Formula, Functional, Valence offset (film less substrate) [eV]
Sb₂S₃(100) [Pnma]/SrNb₂O₆(010) [P2₁/c] heterojunction, ML-r2SCAN+rVV10 with HSE06 band edges, 2.2
"P-3c1 Mg4Ta2O9(0001) on F-43m ZnTe(110), fit 2", ML-r2SCAN+rVV10 with HSE06 band edges, -1.5
"LaAsTe(001) [Pnma]/BaSe₃(001) [P-42₁m] heterojunction, coincidence cell 2", ML-r2SCAN+rVV10 with HSE06 band edges, 1.3
InN(11-20) [P6₃mc]/Cu₂HgSiS₄(110) [Pmn2₁] heterojunction, ML-r2SCAN+rVV10 with HSE06 band edges, -0.5
I-42d AgGaSe2(101) on P4mm BaTiO3(100), ML-r2SCAN+rVV10 with HSE06 band edges, 2.3
Mg₂NF(001) [I4₁/amd]/KLaTe₂(0001) [R-3m] heterojunction, ML-r2SCAN+rVV10 with HSE06 band edges, -1.5
I41/amd Mg2NF(001) on Pm-3m KMgF3(110), ML-r2SCAN+rVV10 with HSE06 band edges, 5.5
InGaSb₂(100) [P-4m2] [zincblende (110)]/NiCl₂(0001) [R-3m] heterojunction, ML-r2SCAN+rVV10 with HSE06 band edges, 3.2